Surrogate-model predictions

Q: What does ML-estimated r²SCAN give for diffusion of carbon-site strontium via carbon vacancies in SiC (space group #186) (4H, q = +2)?
A: The migration barrier is 4.72 eV.

Q: What does ML-estimated HSE give for diffusion of interstitial chromium in GaN (space group #186) (wurtzite, q = 0)?
A: The migration barrier is 1.76 eV.

Task: estimate the ML-HSE result for the Y<sub>B</sub>–Mn<sub>B</sub> pair in BN (space group #216) (remark: shallow levels aren't counted).
Answer: transition level below conduction band (+1/0) 3.86 eV

Q: What does ML-predicted r²SCAN give for diffusion of interstitial indium in LiTaO<sub>3</sub> (space group #161) (rhombohedral, q = +3)?
A: The migration barrier is 2.11 eV.